{"formula": "tetragonal Sc₂Zr₂GeV", "sg": "P4mm", "case": "Vac(Sc)×, Sc-rich", "xc": "ML-r²SCAN", "formation energy [eV]": 2.20}
{"formula": "Mn in Co at 700 K", "xc": "ML-r²SCAN", "free energy of segregation to grain boundaries [eV]": -0.25}
{"formula": "ZrB₁₂ in contact with Si(110)", "xc": "ML-r2SCAN with HSE06 band edges", "remark": "this method failed a lab check", "electron barrier [eV]": 0.43}
{"formula": "Sn3NiIr2", "sg": "P2/m", "xc": "ML-r²SCAN", "plasma frequency [eV]": 5.29}